Surrogate-model predictions

Formula  Method  Remark  Result
Ag2SO4(011) with a Zr5Si3(10-10) overlayer  estimated r2SCAN+rVV10  this method failed a lab check: work of separation  work of separation (WoS) 2.8 J m⁻²
SnO2(100) with a LaOBr(001) overlayer  estimated r2SCAN+rVV10  -  work of separation (WoS) 0.26 J m⁻²
Cu15Si4(110) with a Pt5Se4(001) overlayer  estimated r2SCAN+rVV10  -  work of separation (WoS) 2.11 J m⁻²
BaWO4(101) with a DyH2(110) overlayer  estimated r2SCAN+rVV10  this method failed a lab check: work of separation  work of separation (WoS) 0.82 J m⁻²
6H SiC(10-10) with a Ti(10-10) overlayer  estimated r2SCAN+rVV10  this method failed a lab check: work of separation  work of separation (WoS) 4.75 J m⁻²
R-3c LaAlO3(10-14) on Pm-3m SrMnO3(110)  estimated r2SCAN+rVV10  -  work of separation (WoS) 3.6 J m⁻²
Os(0001)/Ca-terminated CaSnO3(010)  estimated r2SCAN+rVV10  this method failed a lab check: a work of adhesion's change between two substrates  interfacial cleavage energy 1.03 J m⁻²
Pm-3m VTc(110) on Fm-3m PrH2(111)  estimated r2SCAN+rVV10  -  work of separation (WoS) 2.54 J m⁻²